These calculated values have been blurred a little, so none is exact.

The approximate DFT-r2SCAN result for the segregation energy from bulk Si0.75Ge0.25 of the Si/Si0.75Ge0.25(001) heterojunction with F incorporated interstitially at the interface (impurity sheet density 0.83×10¹⁴ cm⁻²) (remark: the alloy is an ordered stand-in) is about -0.1 eV.
The E_form(vacancy) obtained with approximate DFT-r2SCAN for Co migration by the vacancy mechanism in Cu (Fm-3m, fcc, on Cu's site, paired with a vacancy of Cu) is about 0.91 eV.
For a substitutional nitrogen impurity at the oxygen site complexed with a missing oxygen atom (NO–VO) in zircon-type HfSiO4, the transition level ε(−1/−3) measured down from the CBM at the approximate DFT-HSE06 level of theory is about 0.23 eV.
Going by approximate DFT-r2SCAN, the transition level ε(0/−3) measured from the VBM for a vacancy of Zr next to interstitial H in monoclinic ZrO2 (P21/c) (remark: the host may rearrange around v_Zr–H_i(0)) should be about 1.1 eV.
For the p-type Schottky barrier height for the ZrGa2/β-Ga2O3 (100) interface (remark: this method failed its lab check), the approximate r2SCAN with HSE06 band edges value is about 3.7 eV.
We consider P4/nmm NdSF(001) on P63mc InN(10-10) (remark: 4f levels left out), for which the approximate r2SCAN+rVV10 with HSE06 band edges conduction band offset Ec(NdSF) − Ec(InN) is about 1.7 eV.
Here the pair binding energy (> 0 is attractive) for (Al(B)-N(B))^{+1} from Al(B)^{0} + N(B)^{+1} for a substitutional aluminum impurity at the boron site complexed with nitrogen on the boron site (AlB–NB) in hexagonal BN is given by approximate DFT-HSE06 as about 0.61 eV.
Note on a substitutional niobium impurity at the hafnium site (NbHf) in baddeleyite-type HfO2: transition level ε(0/−1) measured down from the CBM with approximate DFT-HSE06 is about 1.03 eV.
In approximate HSE06 + spin-orbit coupling, the valence band offset Ev(In0.25Ga0.75As0.0625P0.9375) − Ev(AlAs0.3125P0.6875) associated with the In0.25Ga0.75As0.0625P0.9375/AlAsP (P content 68.75%) heterojunction (substrate: GaP(001)) is about 0.44 eV.
